Rough figures, taken from calculations and perturbed at random.

For Si_{i} migration in wurtzite AlN (P6_3mc, no. 186, 4+ charge state) (remark: r2SCAN's barrier changed by +0.40 eV from the smaller supercell to the larger, so it may not be converged in the cell's size), the upper limit of the migration energy for three-dimensional diffusion expected from approximate r²SCAN is 3.00 eV.
For tin-vacancy-assisted migration of tin-site silicon in rutile SnO2 (P4_2/mnm, no. 136, 4- charge state), we find the approximate r²SCAN upper limit of the migration energy for three-dimensional diffusion to be 2.21 eV.
For Ni_{i} migration in rutile GeO2 (P4_2/mnm, no. 136, 2+ charge state, unpaired electrons: 2) (remark: By the program's test, r2SCAN's top is a crossing of two electronic states, and not a smooth saddle), the approximate r²SCAN upper limit of the migration energy for three-dimensional diffusion is 3.00 eV.
The upper limit of the migration energy for three-dimensional diffusion for Mn_{i} migration in polar orthorhombic HfO2 (Pca2_1, no. 29, 3+ charge state, unpaired electrons: 4) (remark: r2SCAN's barrier changed by +0.44 eV from the smaller supercell to the larger, so it may not be converged in the cell's size), according to approximate r²SCAN, is about 2.89 eV.
At the approximate r²SCAN level, the upper limit of the migration energy for three-dimensional diffusion for Pt migration by the interstitial mechanism in La2O3 (P-3m1, hexagonal, charge +2) is 3.09 eV.
Our approximate r²SCAN estimate of the upper limit of the migration energy for three-dimensional diffusion for oxygen-vacancy-assisted migration of oxygen-site nitrogen in monoclinic HfO2 (P2_1/c, no. 14, 1+ charge state) is about 2.02 eV.
Going by approximate r²SCAN, the upper limit of the migration energy for three-dimensional diffusion for O_{i} migration in 4H-SiC (P6_3mc, no. 186, neutral charge state) should be 3.1 eV.
In approximate r²SCAN, the upper limit of the migration energy for three-dimensional diffusion associated with Co migration by the interstitial mechanism in AlN (P63mc, wurtzite, charge 0, unpaired electrons: 1) (remark: The lowest form's or the saddle's largest moves, in the smaller cell and then in HSE06, add up to over 0.8 Å, so HSE06's value is less sure) is 2.6 eV.
The short answer is that the approximate r²SCAN upper limit of the migration energy for three-dimensional diffusion for B_{i} migration in polar orthorhombic HfO2 (Pca2_1, no. 29, 1- charge state) is 2.1 eV.
